Calculated results with some random noise added

## wurtzite AlN (P63mc), Be on Al's site next to a vacancy of Al
approximate DFT-HSE06 results
remark: Be_Al–v_Al can rearrange into a lower defect; v_Al can rearrange into a lower defect
binding energy (positive if they attract) (Be_Al(-1) + v_Al(0) → Be_Al–v_Al(-1)): -0.47 eV

## polar orthorhombic HfO2 (Pca2_1, orthorhombic), Co diffusing interstitially, q = +3
approximate DFT-HSE06 results
remark: At the highest saddle the closed shell isn't the lowest electronic state; If the spin changes on the way, to 4 unpaired electrons, the barrier in r2SCAN could be as low as 2.86 eV; If the spin changes on the way, to 4 unpaired electrons, the barrier in HSE06 could be as low as 2.84 eV; If the spin changes on the way, to 2 unpaired electrons, the barrier in r2SCAN in the smaller cell could be as low as 3.11 eV
migration barrier (along [0 0 1]): 4.02 eV

## alpha-Al2O3, Ge-Mg pair (GeAl–MgAl)
approximate DFT-HSE06 results
binding energy (positive if they attract) (Ge_Al(-1) + Mg_Al(-1) → Ge_Al–Mg_Al(-2)): -0.36 eV

## beta-Ga2O3 (C2/m, monoclinic), Zn-vacancy pair (ZnGa–VGa)
approximate DFT-HSE06 results
remark: Zn_Ga–v_Ga can rearrange into a lower defect; v_Ga(+1) can rearrange into a lower defect; the host may rearrange around v_Ga(+1); v_Ga can rearrange into a lower defect
binding energy (positive if they attract) (Zn_Ga(-1) + v_Ga(+1) → Zn_Ga–v_Ga(0)): 0.33 eV

## α-GaN, B-vacancy pair (BGa–VN)
approximate DFT-HSE06 results
binding energy (positive if they attract) (B_Ga(0) + v_N(+3) → B_Ga–v_N(+3)): 1.45 eV

## B4 ZnO, N-Si pair (NO–SiZn)
approximate DFT-HSE06 results
binding energy (positive if they attract) (Fermi level at the conduction band's bottom): 1.8 eV

## 4H-SiC (P6_3mc, hexagonal), Zr diffusing interstitially, q = 0, unpaired electrons: 2
approximate DFT-r2SCAN results
remark: If the spin changes on the way, to 0 unpaired electrons, the barrier in r2SCAN could be as low as 1.45 eV; If the spin changes on the way, to 0 unpaired electrons, the barrier in HSE06 could be as low as 1.50 eV
migration barrier (within the (0 0 1) plane): 2.03 eV

## monoclinic ZrO2 (P2_1/c, monoclinic), Al-Mg pair (AlZr–MgZr)
approximate DFT-HSE06 results
remark: the host may rearrange around Al_Zr–Mg_Zr(0)
binding energy (positive if they attract) (between neutral defects): 1.35 eV

## α-quartz SiO2 (P3_221, trigonal), N-Cu pair (N_O–Cu_i)
approximate DFT-HSE06 results
transition level above valence band (+1/0): 2.78 eV

## zircon-type HfSiO4, vacancy-H pair (Va_O–H_i)
approximate DFT-HSE06 results
remark: the atom fills the vacancy
binding energy (positive if they attract) (v_O(0) + H_i(+1) → v_O–H_i(+1)): 1.92 eV

## diamond-cubic Ge (Fd-3m, cubic), Sb-H pair (Sb_Ge–H_i)
approximate DFT-HSE06 results
binding energy (positive if they attract) (between neutral defects): 1.75 eV

## ZnGaInO4 (P2/m, monoclinic), Sn-W pair (SnIn–WIn), compositionally ordered alloy
approximate DFT-HSE06 results
transition level above valence band (+3/+2): 1.89 eV

## zinc-blende GaAs (F-43m), As on Ga's site next to O on As's site
approximate DFT-HSE06 results
binding energy (positive if they attract) (Fermi level at the valence band's top): 0.59 eV